Surrogate-model predictions

Fd-3m YNi2(110) on R-3 ZnTiO3(10-14) / ML-r2SCAN+rVV10 (remark: this method failed a lab check: work of separation) / work per unit area to separate the interface into two free surfaces: 2.6 J/m²
I41/amd BaCu2O2(001) on P4/nmm AgLaOS(102) / ML-r2SCAN+rVV10 / work per unit area to separate the interface into two free surfaces: 1.3 J/m²
Fm-3m TbAs(100) on Cmce BaB2Se6(001) / ML-r2SCAN+rVV10 (remark: this method failed a lab check: work of separation) / work per unit area to separate the interface into two free surfaces: 0.4 J/m²
Nb2O5 (100) covered by TiAl (101) / ML-r2SCAN+rVV10 (remark: this method failed a lab check: a work of adhesion's change between two substrates) / reversible work per unit area to separate the interface into two free surfaces: 2.1 J/m²
PrMg2 (110) (Fd-3m)/CuAl2 (211) (I4/mcm) interface / ML-r2SCAN+rVV10 / work per unit area to separate the interface into two free surfaces: 2.4 J/m²
FePd (001) (P4/mmm)/KDyS2 (10-14) (R-3m) interface / ML-r2SCAN+rVV10 (remark: this method failed a lab check: work of separation) / work per unit area to separate the interface into two free surfaces: 1.5 J/m²
Ta2O5 (111) covered by Sn (100) / ML-r2SCAN+rVV10 (remark: this method failed a lab check: a work of adhesion's change between two substrates) / reversible work per unit area to separate the interface into two free surfaces: 0.5 J/m²
RuO2 (100) (P42/mnm)/HfSiO4 (110) (I41/amd) interface / ML-r2SCAN+rVV10 (remark: this method failed a lab check: work of separation) / work per unit area to separate the interface into two free surfaces: 1.9 J/m²
ScPt3 (100) (Pm-3m)/ScSb (100) (Fm-3m) interface / ML-r2SCAN+rVV10 / work per unit area to separate the interface into two free surfaces: 3.1 J/m²
YSi2 (10-10) (P6/mmm)/Cu3TaS4 (110) (P-43m) interface / ML-r2SCAN+rVV10 (remark: this method failed a lab check: work of separation) / work per unit area to separate the interface into two free surfaces: 0.9 J/m²
corundum-type In2O3 (11−20) covered by Cr (110) / ML-r2SCAN+rVV10 (remark: this method failed a lab check: a work of adhesion's change between two substrates) / reversible work per unit area to separate the interface into two free surfaces: 3.4 J/m²
Hf2S (10-12) (P63/mmc)/Y2Ge2O7 (001) (P43212) interface / ML-r2SCAN+rVV10 (remark: this method failed a lab check: work of separation) / work per unit area to separate the interface into two free surfaces: 2.2 J/m²
R-3m PtCoO2(01-12) on Cmcm TaB(001) / ML-r2SCAN+rVV10 / work per unit area to separate the interface into two free surfaces: 3.6 J/m²
MoN-terminated MoN (11−20) covered by TiAl (101) / ML-r2SCAN+rVV10 (remark: this method has passed no lab check, and failed one on pairs that react) / reversible work per unit area to separate the interface into two free surfaces: 4.2 J/m²
HfN (100) (Fm-3m)/Ta4AlC3 (0001) (P63/mmc) interface / ML-r2SCAN+rVV10 / work per unit area to separate the interface into two free surfaces: 2.8 J/m²
Cmcm Nb2B3(010) on Pnnm FeSe2(010) / ML-r2SCAN+rVV10 (remark: this method failed a lab check: work of separation) / work per unit area to separate the interface into two free surfaces: 2.4 J/m²
TaSi2 (10−11) covered by Sc (0001) / ML-r2SCAN+rVV10 (remark: this method has passed no lab check, and failed one on pairs that react) / reversible work per unit area to separate the interface into two free surfaces: 3.3 J/m²
Pr2O2Te (101) (I4/mmm)/BaTiO3 (100) (P4mm) interface / ML-r2SCAN+rVV10 / work per unit area to separate the interface into two free surfaces: 1.6 J/m²
YB6 (110) (Pm-3m)/Sr3Ti2O7 (001) (I4/mmm) interface / ML-r2SCAN+rVV10 (remark: this method failed a lab check: work of separation) / work per unit area to separate the interface into two free surfaces: 2 J/m²
C2/c VS4(11-1) on P-3m1 TiS2(0001) / ML-r2SCAN+rVV10 / work per unit area to separate the interface into two free surfaces: 0.3 J/m²
InAs (100) (F-43m)/AlSb (100) (F-43m) interface / ML-r2SCAN+rVV10 / work per unit area to separate the interface into two free surfaces: 2 J/m²
K3Sb (10-10) (P63/mmc)/BaPdS2 (110) (Cmcm) interface / ML-r2SCAN+rVV10 / work per unit area to separate the interface into two free surfaces: 0.7 J/m²
TaNi2 (001) (I4/mmm)/Nb5Se4 (110) (I4/m) interface / ML-r2SCAN+rVV10 / work per unit area to separate the interface into two free surfaces: 2.2 J/m²
Ni(111) on TaC(110) (rock salt structure) / ML-r2SCAN+rVV10 (remark: this method has passed no lab check, and failed one on pairs that react) / reversible work per unit area to separate the interface into two free surfaces: 4.6 J/m²